## ordered Cs1.5K0.5ThTe3 (space group C2/m), neutral tellurium vacancy defect (Vac_Te), Te-rich
ML-r2SCAN+rVV10 results
formation energy: 4.20 eV

## B6Co12Lu (space group R-3m), neutral cobalt vacancy defect (Vac_Co), Co-rich
ML-r2SCAN results
formation energy: 1.62 eV

## ordered AlGe0.5Si0.5Te (space group P-3m1), neutral tellurium vacancy defect (Vac_Te), Te-rich
ML-r2SCAN results
formation energy: 3.04 eV

## gadolinium ferrite (space group R3c), neutral iron vacancy defect (Vac_Fe), Fe-rich
ML-r2SCAN+U results
formation energy: 6.66 eV

## AlRhTe (space group P2_13), neutral tellurium vacancy defect (Vac_Te), Te-rich
ML-r2SCAN+rVV10 results
formation energy: 3.39 eV

## Al3Ir (space group P6_3/mmc), neutral aluminum vacancy defect (Vac_Al), Al-rich
ML-r2SCAN results
formation energy: 0.82 eV

## CuFeO2 (space group Pca21), neutral Cu vacancy, Cu-rich
ML-r2SCAN results
formation energy: 0.42 eV

## Ba2Bi4OZn (space group I-4m2), neutral barium vacancy defect (Vac_Ba), Ba-rich
ML-r2SCAN+rVV10 results
formation energy: 4.58 eV

## InO6Rh2 (space group P-31m), neutral oxygen vacancy defect (Vac_O), O-rich
ML-r2SCAN results
formation energy: 2.40 eV

## CGeZn (space group P-3), neutral germanium vacancy defect (Vac_Ge), Ge-rich
ML-r2SCAN results
formation energy: 1.69 eV

## C8Re5W3 (space group P-6m2), neutral carbon vacancy defect (Vac_C), C-rich
ML-r2SCAN results
formation energy: 2.35 eV

## Mg2S35Si17Te (space group P2_1/c), neutral sulfur vacancy defect (Vac_S), S-rich
ML-r2SCAN results
formation energy: 1.75 eV